# Predictions of a model fitted to DFT for possibly hypothetical materials (not calculations)

* Ca₂NbIrO₆ (space group P2₁/m): ML-r2SCAN+U K0 186 GPa
* La₂Ni₂Pt (space group Cmmm), (111) slab: ML-r2SCAN meta-GGA r2SCAN Ead(OH) -1.86 eV